# ML estimates

Compound  Theory  Remark  Separation work [J/m²]
P-3m1 MgCl2(0001) on P63/mmc Zr(10-10)  ML-r2SCAN+rVV10  this method failed a lab check  0.52
AlN(0001)B [P6_3mc] on MnPS3(001) [C2/m]  ML-r2SCAN+rVV10  this method failed a lab check  0.58
I4/mmm In(101) on F-43m GaP(110)  ML-r2SCAN+rVV10  this method failed a lab check  0.86
RuB2(110) [Pmmn] on ZnTe(110) [F-43m]  ML-r2SCAN+rVV10  this method failed a lab check  1.17
LiPd(0001) [P-6m2] on TiH2(101) [I4/mmm]  ML-r2SCAN+rVV10  this method failed a lab check  2.53
ZrSe3(001) [P2_1/m] on Si3N4(10-10) [P6_3/m]  ML-r2SCAN+rVV10  this method failed a lab check  0.51
P63/mcm Sc5Si3(0001) on I-42d AgGaS2(101)  ML-r2SCAN+rVV10  this method failed a lab check  2.47
Al2O3(100) [C2/m] on AgAlTe2(101) [I-42d]  ML-r2SCAN+rVV10  this method failed a lab check  0.33
SrO2(001) [I4/mmm] on ZrSiO4(110) [I4_1/amd]  ML-r2SCAN+rVV10  this method failed a lab check  0.52
ZrN(100) [Fm-3m] on HfC(100) [Fm-3m]  ML-r2SCAN+rVV10  this method failed a lab check  2.51
I41/amd MoB(001) on Pnma NiSi(111)  ML-r2SCAN+rVV10  this method failed a lab check  3.75
Tc(10-11) [P6_3/mmc] on NaInF4(010) [Cmcm]  ML-r2SCAN+rVV10  this method failed a lab check  0.64
R-3m RbLuSe2(10-14) on P63/mmc NiSb(10-10)  ML-r2SCAN+rVV10  this method failed a lab check  0.50
Cu3Ge(100) [Pmmn] on Ca3GeO(001) [Imma]  ML-r2SCAN+rVV10  this method failed a lab check  1.42
Cr3C2(101) [Pnma] on TiN(100) [Fm-3m]  ML-r2SCAN+rVV10  this method failed a lab check  3.16
F-43m CdTe(110) on P2/c YTaO4(001)  ML-r2SCAN+rVV10  this method failed a lab check  0.37